However they are worded, all statements below give machine-learned estimates of the named method's results, not calculations or measurements. Some random noise has been added.

For the segregation energy of a substitutional Te atom located at the Si (100)/Hf5Ge3 boundary (remark: an idealized interface), surrogate r2SCAN yields -1.78 eV.
This section concerns N at an interstitial site at the interface of SiGe (110) with an overlayer of Hf5Ge3 (Mn5Si3 type) (remark: an idealized interface), whose energy of segregation (dopant at the optimal interface site minus dopant in the semiconductor) in surrogate r2SCAN is -2.4 eV.
Turning to an interstitial C atom located at the Si (100)/BaGe boundary (remark: an idealized interface), the surrogate r2SCAN solute segregation energy (energy with the dopant at its preferred interface site less that with it in the semiconductor) amounts to -1.4 eV.
For reference, the surrogate r2SCAN interfacial segregation energy (energy at the preferred interface site, taking the semiconductor interior as zero) for Zn on a host lattice site at the interface between Y (hcp) and Ge (100) (remark: an idealized interface) is -1.6 eV.
The short answer is that the surrogate r2SCAN bulk-to-interface segregation energy for one N atom in place of a host Si atom at the boundary between Si (110) and a film of Cd (hcp) (remark: an idealized interface) is -2.32 eV.
According to surrogate r2SCAN, the dopant segregation energy for S on a host lattice site at the interface of VRh3 on Ge (100) (remark: an idealized interface) equals -2.5 eV.
Using surrogate r2SCAN, we find that the dopant segregation energy (best interface site relative to the semiconductor interior, negative if the interface is preferred) for one S atom in an interstitial position at the interface that Si (100) forms with Sc0.8Y0.2O1.5 (remark: an idealized interface; a learned potential made the glass) is -2.4 eV.
The surrogate r2SCAN functional places the segregation energy (best interface site versus semiconductor bulk, negative values favour pile-up) for interstitial Hf at the interface between Nb3Rh (relaxed from COD 1538197) and Si (100) (remark: an idealized interface) at -2.7 eV.
In surrogate r2SCAN, the interfacial segregation energy associated with an extra Zn atom between lattice sites at the interface between Sc2O3 and Si3Ge (001) (remark: an idealized interface; a learned potential made the glass) is about -1.51 eV.
Surrogate r2SCAN | substitutional Mg on the Si site at the interface of La on Si (110) (remark: an idealized interface) | dopant segregation energy (best interface site relative to the semiconductor interior, negative if the interface is preferred) | -2.6 eV
For As occupying one Si site sitting between the Zr5Ge3 film and the SiGe (110) surface (remark: an idealized interface), we find the surrogate r2SCAN segregation energy (negative when the best interface site is more stable than a site inside the semiconductor) to be -1.5 eV.
